# ML estimates for materials that may not exist (not calculations)

Sr3Co2O6 (No. 12)
functional: ML-r2SCAN+U
G-modulus: 56 GPa

RbZr2CrO2 (No. 164)
functional: ML-r²SCAN
G-modulus: 55 GPa

Ag2GeO3(001) (P2_12_12_1)/BaHI(001) (P4/nmm) interface
functional: ML-r2SCAN+rVV10 with HSE06 band edges
valence band discontinuity ΔEv (positive if higher in Ag2GeO3): 0.02 eV

InAlAs2(001) covered by Ta2AlC
functional: ML-r²SCAN
γ_int: 0.84 J/m2

Ca2V2O7(101) (P-1) contacted by Ti(0001) (P6_3/mmc)
functional: ML-r2SCAN+rVV10 with HSE06 band edges
remark: this method failed a lab check
electron injection barrier: 0.59 eV

CaCd2As2(0001) (P-3m1) on a MgGeN2(100) (Pna2_1) substrate
functional: ML-r2SCAN+rVV10
remark: this method failed a lab check
separation work: 1.27 J/m2

Co–Zr–Fe glass (67 at.% Co, 18 at.% Zr and 15 at.% Fe)
functional: ML-r²SCAN
remark: a learned potential made the glass
energy of formation from the elements: -0.02 eV/atom

Rb2Ca4O7 (P-1), (001) surface, from the bulk band edges
functional: ML-HSE06
ionization energy: 2.77 eV

In0.75Ga0.25As0.25Sb0.75–CdS0.375Te0.625 heterointerface, (001) orientation, at the in-plane lattice constant of In0.625Ga0.375Sb
functional: ML-HSE06+SOC
remark: this method failed a lab check
valence band discontinuity ΔEv (positive if higher in In0.75Ga0.25As0.25Sb0.75): 0.76 eV

In0.125Ga0.875As0.25Sb0.75–In0.125Al0.4375Ga0.4375Sb heterointerface, (001) orientation, at the in-plane lattice constant of GaSb
functional: ML-HSE06+SOC
remark: this method failed a lab check
valence band discontinuity ΔEv (positive if higher in In0.125Ga0.875As0.25Sb0.75): 0.08 eV

FeRh3 (Pm-3m), Fe and Rh on each other's sites, charge: 0
functional: ML-r²SCAN
formation energy of a close antisite pair: 0.28 eV

Rh2MnGe(331) slab (No. 225)
functional: ML-r2SCAN+rVV10
work function φ: 4.45 eV

Ge3O4 (No. 14), vanadium incorporated on the Ge sublattice
functional: an ML model of the study of a defect (r2SCAN+rVV10, against HSE06's band edges)
remark: further charges may be stable
mid-gap defect formation energy in the most favourable chemical-potential limit: 0.93 eV

AcTaO4 (No. 13)
functional: ML-r²SCAN
static εr: 15.9

Y3LuAl12Pb8O32 (No. 51)
functional: ML-HSE06
predicted bandgap energy: 3.06 eV

ErNi10Si2(100) slab (No. 129)
functional: ML-r2SCAN+rVV10
specific surface energy: 2.47 J/m2

amorphous Zn74W18Ge8 oxide
functional: ML-r2SCAN+rVV10
remark: a learned potential made the glass
tensile modulus: 73 GPa

AgGaSe2(101) (I-42d) contacted by Re(10-10) (P6_3/mmc)
functional: ML-r2SCAN+rVV10 with HSE06 band edges
remark: this method failed a lab check
electron injection barrier: 0.37 eV

ZrNSiAs (No. 166)
functional: ML-r²SCAN
bulk resistivity at room temperature: 45.0 μΩ·cm

Tl2Mn3S6 (No. 12)
functional: ML-r2SCAN+rVV10
Drude plasma energy ħΩ_p: 2.35 eV

Ti6GaSi (P-6m2)
functional: ML-r²SCAN
predicted bandgap energy: 0.00 eV

La4Pt3Cu (P4mm)
functional: ML-r²SCAN
G-modulus: 19.1 GPa

amorphous Sn0.66Si0.2Ga0.14O1.93
functional: ML-r2SCAN+rVV10
remark: a learned potential made the glass
energy of formation from the elements: -1.98 eV/atom

Mg8Al16Ge8As31P(010) slab (No. 8)
functional: ML-r²SCAN
specific surface energy: 0.77 J/m2

CoCr2O4(001) slab (No. 59)
functional: ML-r²SCAN
specific surface energy: 1.57 J/m2

Zn3Cu/Al2O3 interface, with 7 O/nm² at the interface
functional: ML-r²SCAN
remark: a learned potential made the glass
rigid work of separation: 3.08 J/m2

Pm-3m PdCu3(111) on R-3m NaHoS2(0001)
functional: ML-r2SCAN+rVV10
remark: this method failed a lab check
separation work: 0.49 J/m2

Na2Dy2Bi3 (No. 63)
functional: ML-r²SCAN
bulk resistivity at room temperature: 95 μΩ·cm

In2SnTe (No. 122), Fe incorporated on the In sublattice (FeIn)
functional: an ML model of the study of a defect (r2SCAN+rVV10, against HSE06's band edges)
remark: further charges may be stable
mid-gap defect formation energy in the most favourable chemical-potential limit: 1.79 eV

FrMo18SeCl5O54 (No. 9)
functional: ML-r2SCAN+rVV10
conduction-band effective mass: 4.3 m₀

MgSiS3 (No. 61)
functional: ML-r²SCAN
conduction-band effective mass: 0.88 m₀

NaCa2OsO6 (No. 14)
functional: ML-HSE06
heat of formation: -1.98 eV/atom